| Crystal | Theory | Result |
|---|---|---|
| marcasite-type NiSb₂(110)/cubic TiC(100) interface | ML-r2SCAN+rVV10 | Φ(NiSb₂) − Φ(TiC) 0.07 eV |
| P6/mmm YSi2(10-11) on P4/mcc TaTe4(100), fit 2 | ML-r2SCAN+rVV10 | Φ(YSi₂) − Φ(TaTe₄) -0.81 eV |
| P4/mmm TiAl(101) on I41md NiP(001), fit 3 | ML-r2SCAN+rVV10 | Φ(TiAl) − Φ(NiP) -0.48 eV |
| cubic NbC(100)/orthorhombic Nb₂C(201) interface | ML-r2SCAN+rVV10 | Φ(NbC) − Φ(Nb₂C) -0.29 eV |